# Neural-network predictions for materials that may not exist

| Formula | Symmetry | System | Method | Remark | Result |
|---|---|---|---|---|---|
| (101̄)-oriented Sr₂WN₃ surface | P1̄ | from the bulk band edges | ML-HSE06 | - | ionization energy 2.15 eV |
| Y5Sn3 on GaAs(110) | - | - | ML-r²SCAN with HSE06 band edges | this method failed a lab check | electron barrier 0.48 eV |
| amorphous Ge11Se86Te3 | - | - | ML-r²SCAN+rVV10 | a learned potential made the glass | Young's modulus 12.3 GPa |
| (111)-oriented Co₃Rh surface | Pm3̄m | - | ML-BEEF-vdW, on RPBE's structures | - | adsorption energy of H by BEEF-vdW -0.42 eV |